Machine-learning estimates, not calculations

At the ML-r²SCAN+rVV10 level, a cubic ZrC (100)/hexagonal Nb3S4 (11-20) junction shows a W_sep of 1.4 J/m^2.
According to ML-r²SCAN+rVV10, Im-3m V(110) on Fm-3m SrO(100) (remark: this method failed a lab check: work of separation) has a W_sep of 1.2 J/m^2.
According to ML-r²SCAN+rVV10, an orthorhombic Pd7Se4 (010)/cubic MgPd (110) junction has a W_sep of 2.1 J/m^2.
According to ML-r²SCAN+rVV10, a hexagonal Nb2GaC (0001)/cubic InAs (111)A junction (remark: this method failed a lab check: work of separation) has a W_sep of 3.2 J/m^2.
According to ML-r²SCAN+rVV10, a rhombohedral BiAlO3 (11-20)/orthorhombic Si2N2O (110) junction has a W_sep of 2.1 J/m^2.
At the ML-r²SCAN+rVV10 level, a tetragonal CdSnP2 (101)/cubic GaSb (110) junction shows a W_sep of 0.9 J/m^2.
At the ML-r²SCAN+rVV10 level, a tetragonal ZnSnAs2 (110)/hexagonal CaIn2P2 (0001) junction shows a W_sep of 1.4 J/m^2.
At the ML-r²SCAN+rVV10 level, a hexagonal Os (0001)/cubic SiC2N4 (111) junction (remark: this method failed a lab check: work of separation) shows a W_sep of 1.5 J/m^2.
According to ML-r²SCAN+rVV10, Pm-3m TiTc(100) on P6/mmm LaGa2(10-11) has a W_sep of 3.3 J/m^2.
At the ML-r²SCAN+rVV10 level, a cubic HgPo (110)/cubic GeTe (100) junction (remark: this method failed a lab check: work of separation) shows a W_sep of 0.8 J/m^2.
At the ML-r²SCAN+rVV10 level, Cmcm NbB(010) on P42/mnm ZnF2(110) (remark: this method failed a lab check: work of separation) shows a W_sep of 2 J/m^2.
According to ML-r²SCAN+rVV10, R3m BaTiO3(11-20) on Pm-3m RbGeI3(100) has a W_sep of 0.5 J/m^2.
According to ML-r²SCAN+rVV10, P4/mmm MnAl(001) on P21/m Nb2Se3(10-1) has a W_sep of 1.6 J/m^2.
At the ML-r²SCAN+rVV10 level, Fm-3m ZrC(100) on Pnma MoGe2(001) shows a W_sep of 2.6 J/m^2.
According to ML-r²SCAN+rVV10, a trigonal BaMg2Bi2 (0001)/rhombohedral ZnPtF6 (12-32) junction has a W_sep of 2.6 J/m^2.
According to ML-r²SCAN+rVV10, a cubic ScRh3 (100)/tetragonal Mo2B (001) junction has a W_sep of 6 J/m^2.
According to ML-r²SCAN+rVV10, Fm-3m Rh2P(110) on Ia-3 La2O3(110) (remark: this method failed a lab check: work of separation) has a W_sep of 1.5 J/m^2.
At the ML-r²SCAN+rVV10 level, a trigonal CaMg2Sb2 (0001)/rhombohedral TlErS2 (0001) junction shows a W_sep of 0.3 J/m^2.
At the ML-r²SCAN+rVV10 level, a hexagonal WN (10-10)/cubic ScNiSb (110) junction (remark: this method failed a lab check: work of separation) shows a W_sep of 1.4 J/m^2.
At the ML-r²SCAN+rVV10 level, P63/mmc Cr2AlC(10-10) on I-42d MgGeAs2(110) (remark: this method failed a lab check: work of separation) shows a W_sep of 1.2 J/m^2.
According to ML-r²SCAN+rVV10, a hexagonal AlN (10-10)/trigonal Li2ZrF6 (10-10) junction has a W_sep of 1.4 J/m^2.
According to ML-r²SCAN+rVV10, a cubic Pd (100)/hexagonal TaSi2 (10-10) junction has a W_sep of 4.5 J/m^2.
According to ML-r²SCAN+rVV10, Cmmm Ta5B6(010) on P4/mbm YB4(001) has a W_sep of 3.4 J/m^2.
According to ML-r²SCAN+rVV10, P21 HfZrO4(102) [ferroelectric hafnia (210)] on Pnma NaMgF3(010) has a W_sep of 1.3 J/m^2.
At the ML-r²SCAN+rVV10 level, a trigonal Ta2N (0001)/cubic TiIr3 (111) junction shows a W_sep of 6.2 J/m^2.
At the ML-r²SCAN+rVV10 level, a cubic YAg (110)/hexagonal Pd2Ge (10-10) junction shows a W_sep of 3.1 J/m^2.
At the ML-r²SCAN+rVV10 level, Pm-3m TmIn3(110) on P63/mmc LiO(11-20) (remark: this method failed a lab check: work of separation) shows a W_sep of 3.2 J/m^2.
According to ML-r²SCAN+rVV10, a tetragonal Mn2Au (103)/cubic CaO (100) junction (remark: this method failed a lab check: work of separation) has a W_sep of 1.1 J/m^2.
According to ML-r²SCAN+rVV10, P4/mmm NbRu(101) on P63/mmc MnAs(10-10) has a W_sep of 2.8 J/m^2.
According to ML-r²SCAN+rVV10, a tetragonal CdGeAs2 (101)/orthorhombic SrZnO2 (001) junction has a W_sep of 0.8 J/m^2.
At the ML-r²SCAN+rVV10 level, a tetragonal Ga2Te5 (121)/orthorhombic BaCu4S3 (021) junction shows a W_sep of 0.7 J/m^2.
According to ML-r²SCAN+rVV10, a cubic Pd (100)/cubic UO3 (100) junction (remark: this method failed a lab check: work of separation) has a W_sep of 1.2 J/m^2.